The following values are all machine-learning estimates of the named functional's results, rather than calculations or measurements. Some random noise has been added.

In the case of the W-on-Zn substitution immediately neighbouring the Na-on-Zn substitution in ZnTe (remark: all defects neutral), the pairwise binding energy from surrogate HSE06 is 2.7 eV.
If you need the segregation energy per atom (most stable interface position minus a position inside the semiconductor) for one Al atom in place of a host Si atom at the boundary between Si(110) and a film of TaC (remark: an idealized interface), surrogate r2SCAN gives -1.7 eV.
Method: surrogate r2SCAN; property: bulk-to-interface transfer energy (dopant energy at the best interface site minus that in the semiconductor); structure: the F interstitial at the Si(110) face beneath a layer of Pt3In (relaxed from COD 9009698) (remark: an idealized interface); value: -1.3 eV.
Modelling a single Cd atom replacing In and the Pd interstitial side by side in In2O3 (Ia-3) with surrogate HSE06, one finds that the binding energy (cost of moving the two defects far apart, all species neutral) is 2.3 eV.
System: In(101) in contact with Sr-ended cubic perovskite-type SrMoO3(001) across an interface containing H at a dose of 8.9e14 cm^-2 (remark: not checked against measurements); functional: surrogate r2SCAN; interfacial work of separation: 0.23 J/m2.
Note that the surrogate r2SCAN relaxed separation energy per unit area for the Pt(111)/CuAl2-type Ni2B(101) interface after the addition of S at a coverage of 1/4 ML (remark: not checked against measurements) is 1.5 J/m2.
With exchange and correlation described by surrogate r2SCAN, the work of adhesion (energy per area to part the interface into relaxed surfaces, leaving the impurity where the energy is lower) for Au(111) on scheelite-type SrMoO4(001) with Ti at 13.8 atoms per nm² between them (remark: not checked against measurements) is 3.0 J/m2.
The surrogate r2SCAN+rVV10 relaxed work of separation (cost per unit area of detaching the film, with the impurity on the more favourable face) for the Ag(111)-on-molybdenum disilicide-type WSi2(001) interface carrying 0.83 ML of F (remark: this method has passed no lab check, and failed one on pairs that react) is 0.66 J/m2.
Applied to a pair of adjacent defects in wurtzite BeO comprising Cl substituting for O and the Ru_i defect, surrogate HSE06 gives the pairing energy (isolated neutral defects minus neutral pair, positive if bound) as -1.08 eV.
For an extra B atom between lattice sites trapped by a vacant site bordered by two B in substitutional positions in Si (Fd-3m), the surrogate HSE06 trapping energy (energy released when the neutral cluster binds one more neutral interstitial) is 5.2 eV.
